Surrogate-model predictions

HfZrO4 (Pc), Ge at a Zr site next to a Mg atom occupying a Hf site, an ordered alloy by ML-HSE06 (remark: shallow levels aren't counted) => (0/-2) level measured from the valence band maximum 1.3 eV
alpha-quartz SiO2 (P3221), P-on-Si substitution directly beside Zn at a site normally held by Si by ML-estimated HSE06 (remark: shallow levels aren't counted) => +1/0 level relative to the VBM 0.86 eV
baddeleyite (ZrO2), P in place of one Zr atom next to the Zr vacancy by ML-HSE06 (remark: shallow levels aren't counted) => -3/-5 thermodynamic level (from VBM) 4.9 eV
molybdenite (MoS2) (P63/mmc), B_Mo substitution next to a P_S substitution by estimated HSE06 (remark: shallow levels aren't counted) => E(-2/-3) − E_VBM 1.24 eV